compound	space group	case	functional	remark	transition level above valence band (0/-1) [eV]
Y3BiO3	C2/m	Mg on Y's site	ML-r²SCAN with HSE06 band edges	further charges may be stable	0.00
AgInS2	I-42d	I on S's site	ML-r²SCAN with HSE06 band edges	further charges may be stable	1.68
Ga₄GeO₈	C2/m	magnesium-on-gallium substitution	ML-DD-RSH-CAM	further charges may be stable	2.28
MgSiAsP	Cc	C on P's site	ML-r²SCAN with HSE06 band edges	further charges may be stable	0.17
Rb₇NbAs₄	Pmn2₁	arsenic monovacancy	ML-r²SCAN+rVV10 with HSE06 band edges	further charges may be stable	1.72
Mg₂ZnSb₂	P3m1	zinc on the antimony site	ML-DD-RSH-CAM	further charges may be stable	0.28
C₂H₅BrN₆PbS	P2₁/c	aluminum-on-carbon substitution	ML-r²SCAN+rVV10 with HSE06 band edges	further charges may be stable	1.10
SrS	Fm-3m	Ag on Sr's site	ML-r²SCAN+rVV10 with HSE06 band edges	further charges may be stable	1.00
ZnNiW₂O₈	R-3	oxygen monovacancy	ML-DD-RSH-CAM	further charges may be stable	5.25
BaSe₃	P-42₁m	fluorine-on-selenium substitution	ML-DD-RSH-CAM	further charges may be stable	0.81
CsScMo₂O₈	P-3m1	silver-on-scandium substitution	ML-HSE06	further charges may be stable	1.80
Ca₃Al₂As₄	C2/c	manganese-on-aluminum substitution	ML-HSE06	further charges may be stable	0.09